According to ML-r2SCAN meta-GGA, rhombohedral Al3Ga3Sb4O15 (R32) has a heat of formation of -2.16 eV per atom.

According to ML-r2SCAN+rVV10, rhombohedral MgPtO3 (0001) (R-3) has an E_vac − E_VBM of 5.89 eV.

At the ML-HSE06 hybrid DFT level, C16H16Cl2P4 (P-1) shows an estimated E_gap of 4.08 eV.

At the ML model of the study of a defect (r2SCAN, against HSE06's band edges) level, Zr on Sb's site in LaMo2SbO9 (C2/c) (remark: further charges may be stable) shows a ΔEf of the defect at midgap under optimal growth conditions for its formation of 1.33 eV.

According to ML-RPBE, monoclinic Y3Ti2N4 (111) (C2/m) has a DFT-RPBE adsorption energy E_ads of O of -2.93 eV.

According to ML-r2SCAN+rVV10, monolayer InSe in contact with ZrN(100) has an unrelaxed work of separation W_sep of 1.70 J/m2.

At the ML model of the study of adsorption in HSE06 (starting from r2SCAN+rVV10's structures) level, the (211) surface of Ti4In6Sn2O21 (Fd-3m) shows a HSE06 adsorption energy of S of -0.47 eV.

According to ML-r2SCAN+rVV10 with HSE06 band edges, N on S's site in Ba2SeS (R-3m) (remark: further charges may be stable) has a (0/-1) level relative to the valence band maximum of 1.89 eV.

At the ML-r2SCAN with HSE06's shift level, amorphous Hf51Si32Sr9Li8 oxide (remark: a learned potential made the glass; this method failed a lab check) shows an estimated E_Tauc of 5.88 eV.

At the ML model of an optimally tuned hybrid with spin-orbit coupling level, monoclinic SrNb(PO4)2 (C2/m) shows an estimated E_gap of 3.51 eV.

At the ML-r2SCAN meta-GGA level, orthorhombic Ba2Sr4Hf3O10S2 (Cmce) shows an ion-clamped dielectric constant (r²SCAN) of 4.17.

At the ML-r2SCAN+rVV10 with HSE06 band edges level, a SiO2(110) [I-42d]/PbI2(0001) [4H polytype] junction shows a valence band step from PbI2 to SiO2 of -2.92 eV.

At the ML model of the study of adsorption in HSE06+D4 (starting from r2SCAN's structures) level, orthorhombic Sr2Cu3Ge5 (010) (Ibam) shows a N* adsorption energy ΔE_ads (hybrid DFT, HSE06+D4) of 0.54 eV.

At the ML-r2SCAN+rVV10 level, tetragonal CdSi6HgSe11 (P4_12_12) (temp. 300 K) shows a lattice thermal conductivity κl in the absence of isotopic disorder of 0.53 W/(m·K).

At the ML-HSE06 + SOC level, In0.625Al0.375P/In0.375Al0.5625Ga0.0625As on GaAs(110) (remark: this method failed a lab check) shows a valence band step from In0.375Al0.5625Ga0.0625As to In0.625Al0.375P of -0.48 eV.

At the ML-HSE06 + SOC level, Al0.0625Ga0.9375As0.5625Sb0.4375/InAs on InAs(110) (remark: this method failed a lab check) shows a conduction band step from Al0.0625Ga0.9375As0.5625Sb0.4375 to InAs of -0.30 eV.

At the ML-r2SCAN meta-GGA level, the Ta_Nb + Nb_Ta antisite pair in monoclinic ZrTa8Nb2 (C2/m) (charge: 0) shows an energy required to interchange two atoms on nearby lattice sites of -0.11 eV.

At the ML-r2SCAN+rVV10 level, C13H9N5O2 (P-1) shows an effective mass of holes of 6.7 m₀.

At the ML-r2SCAN meta-GGA level, Fe4OsGa3 (P4/mmm) shows a shear elastic modulus of 62 GPa.

According to ML-r2SCAN meta-GGA, a-Nb0.7Si0.3Ox (remark: a learned potential made the glass) has a static relative permittivity of 14.1.

At the ML-r2SCAN meta-GGA level, rhombohedral GeSi2N4 (02-21) (R-3m) shows an E_vac − E_VBM of 5.79 eV.

According to ML-r2SCAN+rVV10, trigonal LiTm2PS2 (P-3m1) has an average LTC at room temperature excluding isotope scattering, from r2SCAN Boltzmann transport calculations of 4.8 W/(m·K).

According to ML-r2SCAN meta-GGA, cubic Sc4Co7Hg6 (Im-3m) has a direction-averaged coefficient of linear thermal expansion (CLTE) at room temperature of 16.0 ppm/°C.

According to ML-r2SCAN meta-GGA, Ho2Si2O7 (P21/c) has a direction-averaged coefficient of linear thermal expansion (CLTE) at room temperature of 2.0 ppm/°C.